Calculated results with some random noise added

formula	symmetry	case	functional	migration barrier (in all three dimensions) [eV]
Cu2O	Pn-3m	Na migration by the interstitial mechanism, cuprite, charge +1	approximate r2SCAN meta-GGA	0.62